Neural-network predictions

ML-r²SCAN run on Sc3CoIn3Sn2 [P-62m] finished: free-carrier plasma frequency = 2.52 eV
ML-r²SCAN run on tetragonal ZrSn₂O₆ [P4₂/mnm, No. 136], (001) surface plane finished: ionization potential = 6.83 eV
ML-r²SCAN run on LaPd2Ge2 [I4/mmm] finished: free-carrier plasma frequency = 5.15 eV
ML-r²SCAN run on Tl2InO [R-3m], (10-14) surface finished: specific surface energy = 0.23 J/m²
ML-r²SCAN run on tetragonal Zr₄BeP [P4/mcc, No. 124] finished: free-carrier plasma frequency = 3.10 eV
ML-r2SCAN with HSE06 band edges run on tetragonal Ba₄OF₆ [P-42m, No. 111], Dy-on-Ba substitution (DyBa), growth conditions giving the lowest defect formation energy (remark: further charges may be stable) finished: formation energy ΔEf with the Fermi level at the center of the bandgap = -0.48 eV
ML-r²SCAN run on monoclinic Li₇AlP₂O₁₀ [P2/c, No. 13], (010) surface plane finished: ionization potential = 5.88 eV
ML-r²SCAN run on orthorhombic CaScIrAu [Amm2, No. 38] finished: free-carrier plasma frequency = 3.87 eV
ML-r2SCAN+rVV10 with HSE06 band edges run on W₅Si₃(100) [I4/mcm]/MgSb₂O₆(100) [P4₂/mnm] contact (remark: this method failed a lab check) finished: Schottky barrier Φn = -0.17 eV
ML-r2SCAN+rVV10 run on monoclinic SrCBr₂ [Cm, No. 8] finished: effective mass of holes = 2.37 m₀
ML-PBE0 run on triclinic Sr₄Ca₂Si₆O₁₂(CN₂)₃N₂ [P-1, No. 2] finished: static relative permittivity = 9.4
ML-r²SCAN run on monoclinic LiMg₄Ta₃Ti₃N₁₂ [C2/m, No. 12] finished: predicted bandgap energy = 0.76 eV